Machine-learning estimates for possibly hypothetical materials

Si0.78Ta0.15Ge0.07Ox glass / ML-r2SCAN+rVV10 (remark: a learned potential made the glass) / mass density 3.1 g cm⁻³
silicon tellurium boron oxynitride glass (Si0.53Te0.38B0.09O1.446N0.339) / ML-r2SCAN+rVV10 (remark: a learned potential made the glass) / mass density 3.8 g cm⁻³
As0.53Te0.26Zn0.21 glass / ML-r2SCAN+rVV10 (remark: a learned potential made the glass) / mass density 5.2 g cm⁻³
amorphous Al46Lu45Ti9 oxide / ML-r2SCAN+rVV10 (remark: a learned potential made the glass) / mass density 6.3 g cm⁻³
Fe0.7B0.19Hf0.11 glass / ML-r2SCAN (remark: a learned potential made the glass) / mass density 8.7 g cm⁻³
Te0.34As0.29Fe0.27Zn0.1 glass / ML-r2SCAN+rVV10 (remark: a learned potential made the glass) / mass density 5.7 g cm⁻³
amorphous Si84Al16 oxynitride with 65% N / ML-r2SCAN+rVV10 (remark: a learned potential made the glass) / mass density 2.9 g cm⁻³
titanium aluminum oxynitride glass (Ti0.54Al0.46O0.336N0.956) / ML-r2SCAN+rVV10 (remark: a learned potential made the glass) / mass density 3.7 g cm⁻³
Zn0.69Sn0.2W0.06In0.05Ox glass / ML-r2SCAN+rVV10 (remark: a learned potential made the glass) / mass density 6.2 g cm⁻³
La0.52Ti0.48Ox glass / ML-r2SCAN+rVV10 (remark: a learned potential made the glass) / mass density 5.3 g cm⁻³
Nb0.47Ta0.37Bi0.16Ox glass / ML-r2SCAN+rVV10 (remark: a learned potential made the glass) / mass density 6.1 g cm⁻³
amorphous Cu71Ge16Nb13 oxide / ML-r2SCAN+rVV10 (remark: a learned potential made the glass) / mass density 5.3 g cm⁻³
amorphous Si74Hf20Os6 oxide / ML-r2SCAN+rVV10 (remark: a learned potential made the glass) / mass density 3.7 g cm⁻³
Sn0.53Ge0.25Zn0.22Ox glass / ML-r2SCAN+rVV10 (remark: a learned potential made the glass) / mass density 5.9 g cm⁻³
Zr0.69Te0.26Ba0.05Ox glass / ML-r2SCAN+rVV10 (remark: a learned potential made the glass) / mass density 5.4 g cm⁻³
amorphous Sn45Hf35In20 oxide / ML-r2SCAN+rVV10 (remark: a learned potential made the glass) / mass density 7.6 g cm⁻³
W0.46Zr0.3Hf0.24Ox glass / ML-r2SCAN+rVV10 (remark: a learned potential made the glass) / mass density 6.3 g cm⁻³
Mg0.52Te0.3Se0.18 glass / ML-r2SCAN+rVV10 (remark: a learned potential made the glass) / mass density 4.0 g cm⁻³
Te0.45Al0.31Ti0.24Ox glass / ML-r2SCAN+rVV10 (remark: a learned potential made the glass) / mass density 4.5 g cm⁻³
amorphous Ag62B38 oxynitride with 47% N / ML-r2SCAN+rVV10 (remark: a learned potential made the glass) / mass density 5.8 g cm⁻³
aluminum magnesium oxynitride glass (Al0.65Mg0.35O0.569N0.504) / ML-r2SCAN+rVV10 (remark: a learned potential made the glass) / mass density 3.0 g cm⁻³
amorphous Co63Si23Nb14 / ML-r2SCAN (remark: a learned potential made the glass) / mass density 7.9 g cm⁻³
Te0.76La0.17Ti0.07Ox glass / ML-r2SCAN+rVV10 (remark: a learned potential made the glass) / mass density 5.5 g cm⁻³
amorphous Al67La26Sr7 oxide / ML-r2SCAN+rVV10 (remark: a learned potential made the glass) / mass density 4.2 g cm⁻³
Ti0.82La0.18 glass / ML-r2SCAN (remark: a learned potential made the glass) / mass density 5.1 g cm⁻³
Lu0.55Ta0.24Te0.15Zn0.06Ox glass / ML-r2SCAN+rVV10 (remark: a learned potential made the glass) / mass density 8.2 g cm⁻³
Si0.44Al0.28Ba0.16B0.12Ox glass / ML-r2SCAN+rVV10 (remark: a learned potential made the glass) / mass density 3.0 g cm⁻³
Ti0.87Zn0.13Ox glass / ML-r2SCAN+rVV10 (remark: a learned potential made the glass) / mass density 4.1 g cm⁻³
amorphous Ni75Al16Si9 / ML-r2SCAN (remark: a learned potential made the glass) / mass density 7.6 g cm⁻³
Se0.37Te0.36Ba0.23S0.04 glass / ML-r2SCAN+rVV10 (remark: a learned potential made the glass) / mass density 5.2 g cm⁻³
amorphous Si78Cu12Al10 oxynitride with 47% N / ML-r2SCAN+rVV10 (remark: a learned potential made the glass) / mass density 3.0 g cm⁻³
Ti0.75Y0.11Si0.07Ta0.07Ox glass / ML-r2SCAN+rVV10 (remark: a learned potential made the glass) / mass density 4.4 g cm⁻³